Neural-network predictions for known or invented materials (not simulated directly):

compound	space group	method	C33 [GPa]
GeMoSn	I4mm	ML-r2SCAN meta-GGA	316
Sr2Ca2Ho2Co8Ni2Sn	Cm	ML-r2SCAN meta-GGA	98
BaYP7O20	C2/c	ML-r2SCAN meta-GGA	77
ordered GdS0.5Se0.5	P-6m2	ML-r2SCAN+rVV10 and r2SCAN	137
Zn2ZrAu4O8	Cmmm	ML-r2SCAN meta-GGA	290
Tl2AuF	P4/mmm	ML-r2SCAN meta-GGA	55
Y3VO6	R-3	ML-r2SCAN meta-GGA	219
Nb2Rh3Ir	R-3m	ML-r2SCAN meta-GGA	469
Li2Fe5Ge4	C2/m	ML-r2SCAN meta-GGA	181
La2Sc4GaP3	P-4m2	ML-r2SCAN meta-GGA	129
Bi2NiO6	P42/mnm	ML-r2SCAN+U	316
WMo2Te4S2	P4/mmm	ML-r2SCAN+rVV10	55
Cu2Mn3Se4	Pna21	ML-r2SCAN meta-GGA	94
ZrTi2Mn2N5	C2/m	ML-r2SCAN meta-GGA	401
Mg3Zn6Ir3Pd2Au4	P-62m	ML-r2SCAN meta-GGA	200
KCdBSe3	Cc	ML-r2SCAN meta-GGA	39